Within ML-r²SCAN, C3H5KN4O3S (space group P21/c, No. 14) (remark: without LO-TO splitting) is found to have a highest zone-center phonon of 3505 cm-1.
amorphous Co45Ge32Al23 oxide was studied in ML-r2SCAN with HSE06's shift (remark: a learned potential made the glass; this method failed a lab check), where its estimated Tauc gap equals 4.24 eV.